Machine-learning estimates, not calculations

{"compound": "InP", "space_group": "F-43m", "system": "Ni migration by the interstitial mechanism, zinc-blende, charge 0", "method": "ML-estimated HSE06", "migration barrier [eV]": 0.74}